Machine-learning estimates, not calculations

| Crystal | Functional | Work of separation [J/m²] |
|---|---|---|
| Pm-3m LaSn3(111) on P-3m1 Co2AlSi2(0001) | ML-r2SCAN+rVV10 | 1.9 |
| NbAs(001) [I4₁md] deposited on Ni₃Se₂(112̄0) [R32] | ML-r2SCAN+rVV10 | 4.19 |